Surrogate-model predictions

According to ML-r2SCAN+rVV10, Fm-3m ScSe(100) on P-3m1 AgScSe2(10-12) (remark: this method failed a lab check: work of separation) has a work per unit area to separate the interface into two free surfaces of 0.86 J/m^2.
According to ML-r2SCAN+rVV10, Pnma SrNbO₃(101) on a P6/mmm CoSn(101̄0) substrate has a work per unit area to separate the interface into two free surfaces of 2.11 J/m^2.
At the ML-r2SCAN+rVV10 level, Be(0001) on AlF3(01−12) (rhombohedral trifluoride structure) (remark: this method failed a lab check: a work of adhesion's change between two substrates) shows a reversible work per unit area to separate the interface into two free surfaces of 0.36 J/m^2.
According to ML-r2SCAN+rVV10, F4̄3m ScPtSb(110) on an I4̄ BPO₄(100) substrate has a work per unit area to separate the interface into two free surfaces of 1.03 J/m^2.